Estimated by a model fitted to DFT

alpha-stannous oxide (No. 129), Ga$_{Sn}$-P$_{O}$ complex
functional: ML-HSE
binding energy E$_b$ (> 0 is attractive) for neutral defects: 0.94 eV

w-aluminum nitride, As$_{N}$-Hf$_{Al}$ complex
functional: estimated HSE
binding energy E$_b$ (> 0 is attractive) for (As$_{N}$–Hf$_{Al}$)$^{2+}$ from As$_{N}^{+}$ + Hf$_{Al}^{+}$: -0.45 eV